Rough figures, taken from calculations and perturbed at random

According to approximate HSE06, a complex of F substituting for O and a missing O atom in polar orthorhombic HfO2 has a binding energy for F_O(+1) + v_O(+2) → F_O–v_O(+3) of -0.16 eV.